# Surrogate-model predictions for real and hypothetical materials

1. CuFe$_3$(PO$_4$)$_4$ [Pm], 300 K: ML-r2SCAN+U lattice thermal conductivity without isotope scattering 5 W/mK
2. Sr$_2$Al$_5$CdTeAs$_5$ [Fdd2]: ML-r2SCAN meta-GGA isotropic average of the lattice thermal conductivity tensor at 300 K without isotopic disorder (phonon Boltzmann equation, r2SCAN meta-GGA) 2.1 W/mK
3. Sr2TePdCO8 [C2/m], at 300 K: ML-r2SCAN meta-GGA lattice thermal conductivity without isotope scattering 3.2 W/mK
4. AgAl$_5$Te$_8$ [F-43m], 300 K: ML-r2SCAN+rVV10 lattice thermal conductivity without isotope scattering 2.2 W/mK
5. Ba$_2$PoF$_2$ [R3], 300 K: ML-r2SCAN+rVV10 lattice thermal conductivity without isotope scattering 1.8 W/mK
6. strontium zinc tungstate [Fm-3m], 300 K: ML-r2SCAN meta-GGA lattice thermal conductivity without isotope scattering 3.0 W/mK
7. Ti$_2$B$_2$O$_7$ [C2/m], 300 K: ML-r2SCAN meta-GGA lattice thermal conductivity without isotope scattering 10 W/mK
8. NaScO$_2$ [R-3m]: ML-r2SCAN meta-GGA isotropic average of the lattice thermal conductivity tensor at 300 K without isotopic disorder (phonon Boltzmann equation, r2SCAN meta-GGA) 13 W/mK
9. Al$_2$Ag$_2$TeSe$_2$S [Pc], 300 K: ML-r2SCAN meta-GGA lattice thermal conductivity without isotope scattering 0.6 W/mK
10. CaBiCuS3 [P21/m], temperature: 300: ML-r2SCAN meta-GGA isotropic average of the lattice thermal conductivity tensor at 300 K without isotopic disorder (phonon Boltzmann equation, r2SCAN meta-GGA) 1.3 W/mK
11. Rb$_2$Na$_2$LiNiP$_{14}$ [P2$_1$2$_1$2$_1$], temperature: 300: ML-r2SCAN meta-GGA isotropic average of the lattice thermal conductivity tensor at 300 K without isotopic disorder (phonon Boltzmann equation, r2SCAN meta-GGA) 0.4 W/mK
12. CsNa7Mg12Cl32 [P4/nmm], at 300 K: ML-r2SCAN+rVV10 lattice thermal conductivity without isotope scattering 1.1 W/mK
13. IrCdAuSiTe$_4$ [I-4]: ML-r2SCAN+rVV10 isotropic average of the lattice thermal conductivity tensor at 300 K without isotopic disorder (phonon Boltzmann equation, r2SCAN meta-GGA) 0.7 W/mK
14. RbS$_2$AtO$_8$ [C2/m], temperature: 300: ML-r2SCAN meta-GGA isotropic average of the lattice thermal conductivity tensor at 300 K without isotopic disorder (phonon Boltzmann equation, r2SCAN meta-GGA) 0.8 W/mK
15. Ca$_3$(AlO$_3$)$_2$ [R-3c]: ML-r2SCAN meta-GGA isotropic average of the lattice thermal conductivity tensor at 300 K without isotopic disorder (phonon Boltzmann equation, r2SCAN meta-GGA) 2.5 W/mK
16. Zn$_{16}$Ga$_7$Ni$_8$RuO$_{48}$ [Cc], 300 K: ML-r2SCAN+U lattice thermal conductivity without isotope scattering 6 W/mK
17. HgMgTeSe [I2$_1$2$_1$2$_1$], temperature: 300: ML-r2SCAN+rVV10 isotropic average of the lattice thermal conductivity tensor at 300 K without isotopic disorder (phonon Boltzmann equation, r2SCAN meta-GGA) 0.7 W/mK
18. ScAsTe [P2$_1$3], 300 K: ML-r2SCAN+rVV10 lattice thermal conductivity without isotope scattering 5 W/mK
19. Ag$_2$CdGeTe$_4$ [Pc]: ML-r2SCAN+rVV10 isotropic average of the lattice thermal conductivity tensor at 300 K without isotopic disorder (phonon Boltzmann equation, r2SCAN meta-GGA) 0.6 W/mK
20. SrY3HfN5 [R3m]: ML-r2SCAN+rVV10 isotropic average of the lattice thermal conductivity tensor at 300 K without isotopic disorder (phonon Boltzmann equation, r2SCAN meta-GGA) 9 W/mK
21. Na$_5$Tl$_5$Zn$_3$Cd$_2$Se$_{15}$ [P3m1]: ML-r2SCAN+rVV10 isotropic average of the lattice thermal conductivity tensor at 300 K without isotopic disorder (phonon Boltzmann equation, r2SCAN meta-GGA) 0.9 W/mK
22. MgVO2 [Fd-3m], at 300 K: ML-r2SCAN+U lattice thermal conductivity without isotope scattering 35 W/mK
23. LiMg$_4$Zn$_2$AlO$_8$ [I4/mmm]: ML-r2SCAN meta-GGA isotropic average of the lattice thermal conductivity tensor at 300 K without isotopic disorder (phonon Boltzmann equation, r2SCAN meta-GGA) 14 W/mK
24. Ba$_2$RhTeO$_6$ [R-3m]: ML-r2SCAN meta-GGA isotropic average of the lattice thermal conductivity tensor at 300 K without isotopic disorder (phonon Boltzmann equation, r2SCAN meta-GGA) 1.9 W/mK
25. Sr$_4$V$_2$O$_9$ [P-1], 300 K: ML-r2SCAN meta-GGA lattice thermal conductivity without isotope scattering 1.0 W/mK
26. NaLiNb$_2$Te$_4$ [P-3m1]: ML-r2SCAN meta-GGA isotropic average of the lattice thermal conductivity tensor at 300 K without isotopic disorder (phonon Boltzmann equation, r2SCAN meta-GGA) 4 W/mK
27. BaCa$_3$Sb$_2$Br$_2$ [C2], temperature: 300: ML-r2SCAN+rVV10 isotropic average of the lattice thermal conductivity tensor at 300 K without isotopic disorder (phonon Boltzmann equation, r2SCAN meta-GGA) 0.8 W/mK
28. CeOI$_2$ [P6$_3$/mmc]: ML-r2SCAN+rVV10 isotropic average of the lattice thermal conductivity tensor at 300 K without isotopic disorder (phonon Boltzmann equation, r2SCAN meta-GGA) 3 W/mK
29. CoSi(BO$_3$)$_2$ [R-3], 300 K: ML-r2SCAN+U lattice thermal conductivity without isotope scattering 21 W/mK
30. Ag$_2$HgGeS$_4$ [I-42m], 300 K: ML-r2SCAN meta-GGA lattice thermal conductivity without isotope scattering 0.4 W/mK
31. GeAl$_9$Bi$_2$Sb$_7$Te [R3m], temperature: 300: ML-r2SCAN meta-GGA isotropic average of the lattice thermal conductivity tensor at 300 K without isotopic disorder (phonon Boltzmann equation, r2SCAN meta-GGA) 18 W/mK
32. LaMg$_4$ZnPO$_5$ [P4], temperature: 300: ML-r2SCAN meta-GGA isotropic average of the lattice thermal conductivity tensor at 300 K without isotopic disorder (phonon Boltzmann equation, r2SCAN meta-GGA) 3.1 W/mK